At the ML-DFT (r2SCAN) level, magnesium in hexagonal close-packed cobalt at 750 K shows a free energy of grain boundary segregation of -0.45 eV. According to ML-DFT (r2SCAN), Na solute in Rh at 750 K has a free energy of grain boundary segregation of -0.73 eV. At the ML-DFT (r2SCAN) level, Ba solute in Ta at 600 K shows a free energy of grain boundary segregation of -1.69 eV. According to ML-DFT (r2SCAN), Ta solute in Rh at 700 K has a free energy of grain boundary segregation of -0.18 eV. At the ML-DFT (r2SCAN) level, Cu in Rh at 850 K shows a free energy of grain boundary segregation of -0.24 eV. At the ML-DFT (r2SCAN) level, N solute in Ta at 750 K shows a free energy of grain boundary segregation of -1.25 eV. According to ML-DFT (r2SCAN), Se solute in Al at 550 K has a free energy of grain boundary segregation of -0.91 eV. At the ML-DFT (r2SCAN) level, S in Co at 550 K shows a free energy of grain boundary segregation of -1.06 eV. At the ML-DFT (r2SCAN) level, Bi solute in Cu at 400 K shows a free energy of grain boundary segregation of -1.05 eV. According to ML-DFT (r2SCAN), Zn in Ag at 900 K has a free energy of grain boundary segregation of -0.15 eV. At the ML-DFT (r2SCAN) level, Sn solute in Mo at 750 K shows a free energy of grain boundary segregation of -0.90 eV. According to ML-DFT (r2SCAN), Ge solute in Cu at 800 K has a free energy of grain boundary segregation of -0.38 eV. According to ML-DFT (r2SCAN), Y solute in Al at 900 K has a free energy of grain boundary segregation of -0.90 eV. At the ML-DFT (r2SCAN) level, I solute in Al at 800 K shows a free energy of grain boundary segregation of -1.76 eV. According to ML-DFT (r2SCAN), fluorine in hexagonal close-packed cobalt at 600 K has a free energy of grain boundary segregation of -1.13 eV. According to ML-DFT (r2SCAN), Tc solute in Pt at 600 K has a free energy of grain boundary segregation of 0.01 eV. According to ML-DFT (r2SCAN), Co solute in Mo at 800 K has a free energy of grain boundary segregation of -1.03 eV. According to ML-DFT (r2SCAN), Zn solute in Ag at 750 K has a free energy of grain boundary segregation of -0.14 eV. At the ML-DFT (r2SCAN) level, Re solute in Cu at 550 K shows a free energy of grain boundary segregation of -0.26 eV. According to ML-DFT (r2SCAN), Sb solute in Cu at 700 K has a free energy of grain boundary segregation of -0.72 eV. At the ML-DFT (r2SCAN) level, Br in Pt at 450 K shows a free energy of grain boundary segregation of -1.05 eV. At the ML-DFT (r2SCAN) level, Zn in W at 650 K shows a free energy of grain boundary segregation of -0.91 eV. According to ML-DFT (r2SCAN), Br solute in Pt at 550 K has a free energy of grain boundary segregation of -1.01 eV. At the ML-DFT (r2SCAN) level, Ru solute in Ta at 800 K shows a free energy of grain boundary segregation of -0.43 eV.